Within ML-r2SCAN meta-GGA, BiBeSrH (P63mc, hexagonal) is found to have a hole mass of 0.4 m_e.
Within ML-r2SCAN meta-GGA, Mg(OH)F (Pnnm) is found to have a hole mass of 3 m_e.
Within ML-r²SCAN+U, CrSO4F (P-1, triclinic) is found to have a hole mass of 6 m_e.
Within ML-r2SCAN meta-GGA, MnRb5S4 (Pmmn, orthorhombic) is found to have a hole mass of 5 m_e.
C18H14Cl2N2Pd (P42/nnm, tetragonal) was studied in ML-r²SCAN+rVV10, where its hole mass equals 8 m_e.
Within ML-r2SCAN meta-GGA, CaSiV2O8 (C2/m, monoclinic) is found to have a hole mass of 2.1 m_e.
Within ML-r2SCAN meta-GGA, Ca2ZnB2O6 (C2/m, monoclinic) is found to have a hole mass of 1.6 m_e.
Bi3Sn10Na3Rb2As2Se20 (P-1, triclinic) was studied in ML-r²SCAN+rVV10, where its hole mass equals 0.8 m_e.
Within ML-r²SCAN+rVV10, Rb2CsAsS4 (P1, triclinic) is found to have a hole mass of 4 m_e.
CdCe2BaSe5 (I4/mcm, tetragonal) was studied in ML-r2SCAN meta-GGA, where its hole mass equals 23 m_e.
Within ML-r²SCAN+rVV10, SnRb2P3Br15 (Pc, monoclinic) is found to have a hole mass of 4 m_e.
In2F3P3O9 (P63/m, hexagonal) was studied in ML-r2SCAN meta-GGA, where its hole mass equals 11 m_e.
TiCoSbO6 (Cmm2, orthorhombic) was studied in ML-r²SCAN+U, where its hole mass equals 2.0 m_e.
Within ML-r²SCAN, averaged at 300 K, over all directions, BaSr(O2)2 (Cmmm) is found to have a mean hole mass of 2.3 mₑ.
Ga2GeTe (I-42d) was studied in ML-HSE06 with spin-orbit coupling where it matters, averaged at 300 K, over all directions, where its mean hole mass in HSE06 equals 0.32 mₑ.
CsRbGa2Br8 (R-3) was studied in ML-r²SCAN+rVV10, where its hole mass equals 8 m_e.
Within ML-r²SCAN+U, ZrNiMgO4 (Pnma, orthorhombic) is found to have a hole mass of 4 m_e.
PtMnPaO6 (P1, triclinic) was studied in ML-r²SCAN+U, where its hole mass equals 2.9 m_e.
CuAm2S2O14Te2 (P-1, triclinic) was studied in ML-r2SCAN meta-GGA, where its hole mass equals 23 m_e.
NiTiF6 (P-1) was studied in ML-r2SCAN meta-GGA, where its hole mass equals 15 m_e.
CuTiClS5 (P-1) was studied in ML-r²SCAN+rVV10, where its hole mass equals 1.5 m_e.
Within ML-r²SCAN+U, MnSr2O4 (P21/c, monoclinic) is found to have a hole mass of 13 m_e.
Within ML-r²SCAN+rVV10, Cl17H21As (P-1, triclinic) is found to have a hole mass of 10 m_e.
Within ML-r2SCAN meta-GGA, HfMgY2S6 (R-3, rhombohedral) is found to have a hole mass of 0.8 m_e.